Estimates for ideal, clean interfaces

Formula & Functional & Remark & Separation work [J/m^2] \\
\hline
F-43m ZnSe(110) on Fm-3m PbTe(110) & ML-r2SCAN+rVV10 & - & 0.36 \\
Ti (0001) grown on TaC (100) & ML-r2SCAN+rVV10 & - & 3.78 \\
TmMg (110) grown on ZnTe (110) & ML-r2SCAN+rVV10 & this method failed a lab check: work of separation & 1.64 \\
Ru$_2$Si (010) grown on Zr (10-10) & ML-r2SCAN+rVV10 & - & 4.5 \\
NbIr (110) grown on Ni$_3$S$_2$ (10-11) & ML-r2SCAN+rVV10 & - & 3.38 \\
FeF$_2$ (001) grown on CaTe (100) & ML-r2SCAN+rVV10 & - & 1.42 \\
Zr$_5$Te$_4$ (110) grown on NbAs (001) & ML-r2SCAN+rVV10 & - & 2.31 \\
YPt$_3$ (110) grown on ThRh$_3$ (110) & ML-r2SCAN+rVV10 & - & 4.89 \\
P63/mmc NiSb(0001) on P6/mmm YB2(11-20) & ML-r2SCAN+rVV10 & - & 3.51 \\
ZrAl$_3$ (001) grown on Ho (10-10) & ML-r2SCAN+rVV10 & - & 2.9 \\
CoGe (100) grown on Rh (111) & ML-r2SCAN+rVV10 & - & 3.87 \\
Pt$_2$Ge$_3$ (100) grown on Zn (10-10) & ML-r2SCAN+rVV10 & - & 2.21 \\